(110) Y$_2$AgIn surface (P4/mmm) by ML-DFT (r2SCAN) => work function 3.55 eV
Mg$_4$ScTi$_3$N$_5$ (Cmmm), neutral V$_\text{N}$ defect, in the nitrogen-rich limit by ML-DFT (r2SCAN) => formation energy 4.03 eV
Zn$_3$RuO$_5$ (Pnma) by ML-hybrid DFT (HSE06) => electronic permittivity 5.27
YSe/6H-SiC(000$\bar{1}$) by ML-r²SCAN with HSE06 band edges (remark: this method failed a lab check) => electron barrier 2.64 eV
amorphous Si87Al7B6 oxide by ML-DFT (r2SCAN) (remark: a learned potential made the glass) => static dielectric constant 3.86
Y$_2$Hf$_2$O$_5$Se$_2$ (I4/mmm), H$_\text{i}$ defect, optimal growth conditions for forming the defect by ML-r²SCAN with HSE06 band edges (remark: further charges may be stable) => formation energy with Fermi level in mid gap 1.60 eV
GaAlSb2 (P-4m2), Sb vacancy by ML-hybrid DFT (HSE06) (remark: further charges may be stable) => transition level above valence band (0/-1) 0.67 eV
La$_3$In/4H-SiC(0001) by ML-DFT (r2SCAN) => interface energy 1.11 J/m²
Sc$_3$Mn$_2$In$_3$ (Cmcm) by ML-DFT (r2SCAN) => estimated band gap 0.00 eV
Ca4Ag9Pd8Au (C2/c) by ML-DFT (r2SCAN) => estimated band gap 0.00 eV
Sn(100) on top of fluorite-type CeO$_2$(111) by ML-r²SCAN+rVV10 with HSE06 band edges => electron barrier 0.82 eV
a-SiO$_2$/(Zr,Sm)O$_x$/a-HfO$_2$ (Zr:Sm = 75:25 in the interlayer) by ML-DFT (r2SCAN) (remark: a learned potential made the glass; this method failed a lab check; the HfO2 is largely crystalline) => threshold shift -0.192 V
HfSiTe (P4/nmm) by ML-DFT (r2SCAN) => resistivity at 300 K 17.2 μΩ cm
amorphous silicon magnesium yttrium oxide (Mg/(Si+Mg+Y) = 0.22, Y/(Si+Mg+Y) = 0.12) by an ML model of a learned potential => density 2.74 g/cm³
In$_6$PO$_{12}$ (R$\bar{3}$) by ML-DFT (r2SCAN) => plasma frequency 0.81 eV
Sr$_3$Al$_4$BPt$_6$ (P6$_3$/mmc) by ML-DFT (r2SCAN) => formation energy -0.98 eV per atom